crystal  space group  functional  Fermi-level density of states [per eV per atom]
monoclinic Bi8PtGe2  C2/m  ML-r2SCAN  0.388